Estimates from a network trained on simulations for possibly hypothetical materials (not calculations)

According to ML-r2SCAN meta-GGA, VMn2Ru3 (P4/mmm) has a bulk modulus of 225 GPa.

At the ML-r2SCAN+rVV10 level, Sr4BiI5 (C2/m) shows a bulk modulus of 17.7 GPa.

According to ML-r2SCAN meta-GGA, Bi2Pd3GeO8 (P-1) has a bulk modulus of 89 GPa.

At the ML-r2SCAN+rVV10 level, CsZnIn2P3 (Ama2) shows a bulk modulus of 48.8 GPa.